Estimates from a network trained on simulations for known or invented materials:

| Compound | Theory | Remark | Formation energy relative to the pure elements [eV atom⁻¹] |
|---|---|---|---|
| a-Se-Ge-Si (40 at.% Ge and 14 at.% Si, balance Se) | ML-r2SCAN+rVV10 | a learned potential made the glass | -0.13 |
| a-Se-Si-In (29 at.% Si and 25 at.% In, balance Se) | ML-r2SCAN+rVV10 | a learned potential made the glass | -0.29 |
| a-Ge-As-Se (32 at.% As and 18 at.% Se, balance Ge) | ML-r2SCAN+rVV10 | a learned potential made the glass | 0.05 |
| a-Nb₃₂.₅Y₂.₆B₂.₂O₁₁.₃N₅₁.₄ | ML-r2SCAN+rVV10 | a learned potential made the glass | -1.54 |
| a-Zr₂₉.₉Hf₈.₄O₃₁.₄N₃₀.₂ | ML-r2SCAN+rVV10 | a learned potential made the glass | -2.66 |
| a-Ge-Se-As (39 at.% Se and 18 at.% As, balance Ge) | ML-r2SCAN+rVV10 | a learned potential made the glass | -0.06 |
| a-Si:H (24 at.% H, density 2.341 g/cm³) | ML-r2SCAN+rVV10 | a learned potential made the glass | 0.25 |
| a-Sb-Ge-Se (24 at.% Ge and 16 at.% Se, balance Sb) | ML-r2SCAN+rVV10 | a learned potential made the glass | 0.08 |
| a-Si₂₃.₄Hf₈.₅Zr₃.₅O₅₂.₃N₁₂.₃ | ML-r2SCAN+rVV10 | a learned potential made the glass | -2.77 |
| a-Ge-In-O (cation ratio Ge:In = 72:28) | ML-r2SCAN+rVV10 | a learned potential made the glass | -1.72 |
| amorphous Ti58Ta42 oxide | ML-r2SCAN+rVV10 | a learned potential made the glass | -3.16 |
| a-Si-Al-B-P-O (cation ratio Si:Al:B:P = 49:22:21:8) | ML-r2SCAN+rVV10 | a learned potential made the glass | -2.86 |
| a-H-Sn-Ti (37 at.% Sn and 21 at.% Ti, balance H, density 2.175 g/cm³) | ML-r2SCAN+rVV10 | a learned potential made the glass | -0.05 |
| a-Si₂₈.₃B₉.₉O₄₂.₇N₁₉.₂ | ML-r2SCAN+rVV10 | a learned potential made the glass | -2.19 |
| Co-B-Si metallic glass (23 at.% B and 4 at.% Si, balance Co) | ML-r²SCAN | a learned potential made the glass | -0.01 |
| a-Al-Ti-Zr-O (cation ratio Al:Ti:Zr = 86:10:4) | ML-r2SCAN+rVV10 | a learned potential made the glass | -3.25 |
| amorphous Hf43Al37Zr20 oxynitride with 18% N | ML-r2SCAN+rVV10 | a learned potential made the glass | -3.15 |
| a-Al-Si-Sr-O (cation ratio Al:Si:Sr = 46:36:18) | ML-r2SCAN+rVV10 | a learned potential made the glass | -3.18 |
| a-S-As-Te (39 at.% As and 18 at.% Te, balance S) | ML-r2SCAN+rVV10 | a learned potential made the glass | 0.00 |
| Ti-Zn metallic glass (33 at.% Zn, balance Ti) | ML-r²SCAN | a learned potential made the glass | -0.03 |
| a-Si-Nb-Ge-O (cation ratio Si:Nb:Ge = 45:34:21) | ML-r2SCAN+rVV10 | a learned potential made the glass | -2.66 |
| a-Zn-Ge-W-Si-O (cation ratio Zn:Ge:W:Si = 67:15:11:7) | ML-r2SCAN+rVV10 | a learned potential made the glass | -1.85 |
| amorphous Ge68In15Te17 | ML-r2SCAN+rVV10 | a learned potential made the glass | 0.08 |
| tantalum metallic glass (density 3.639 g/cm³) | ML-r2SCAN+rVV10 | a learned potential made the glass | 0.41 |
| a-Ge-As-Te (30 at.% As and 18 at.% Te, balance Ge) | ML-r2SCAN+rVV10 | a learned potential made the glass | 0.11 |
| amorphous Al73Ge11B11Ni5 oxide | ML-r2SCAN+rVV10 | a learned potential made the glass | -2.90 |
| a-Al₁₅.₅Te₁₄.₃B₈.₉O₅₃.₃N₈ | ML-r2SCAN+rVV10 | a learned potential made the glass | -2.05 |
| amorphous Ga21Se74Ge5 | ML-r2SCAN+rVV10 | a learned potential made the glass | -0.28 |
| amorphous Ga68Ca24La8 oxide | ML-r2SCAN+rVV10 | a learned potential made the glass | -2.44 |
| a-S-Ge-Se (26 at.% Ge and 24 at.% Se, balance S) | ML-r2SCAN+rVV10 | a learned potential made the glass | -0.19 |
| a-La-Sn-Hf-O (cation ratio La:Sn:Hf = 47:37:16) | ML-r2SCAN+rVV10 | a learned potential made the glass | -3.01 |
| amorphous Zn55Ge24Sb14Ga7 oxide | ML-r2SCAN+rVV10 | a learned potential made the glass | -1.68 |